Properties predicted by machine learning for known or invented materials (not first-principles results).

C12H17N3O7 (No. 2)
functional: ML-r2SCAN+rVV10
hole mass: 12.2 m_e

a-Ge24Ga29Se34Te13
functional: ML-r²SCAN
remark: a learned potential made the glass
static dielectric constant: 16.6

Sb/O-terminated diamond (100) interface
functional: ML-r²SCAN
interface energy: -1.39 J/m²

Ca2MgAg (No. 225), (110)-oriented surface
functional: ML-r²SCAN
surface energy: 0.63 J/m²

ZrB2/SiGe (100) interface
functional: ML-r2SCAN with HSE06 band edges
remark: this method failed a lab check
electron barrier: 0.59 eV

MgInAlSe4 (No. 160)
functional: ML-HSE06
remark: without LO-TO splitting
top optical phonon: 404 cm⁻¹

ordered AgSe0.5S1.5 (No. 9)
functional: ML-r2SCAN+rVV10
hole mass: 1.53 m_e

Pb3Ga electrode on SiO2
functional: ML-r²SCAN
remark: a learned potential made the glass
unrelaxed work of separation: 0.04 J/m²

TiTlV6N4O5 (No. 59), (010)-oriented surface
functional: ML-RPBE
adsorption energy of CO by RPBE: 0.02 eV

Cu2LaAlTe4 (No. 82), antisite Cu on the La sublattice (Cu(La)), Δμ at the growth limit of lowest defect ΔHf
functional: ML-r2SCAN+rVV10 with HSE06 band edges
remark: further charges may be stable
formation energy with Fermi level in mid gap: 0.83 eV

elemental antimony (Sb) (No. 166), isolated Se solute atom
functional: ML-r2SCAN+rVV10
heat of solution from its element: -0.07 eV

NbIr3 on BAs(001)
functional: ML-r2SCAN with HSE06 band edges
remark: this method failed a lab check
electron barrier: 1.30 eV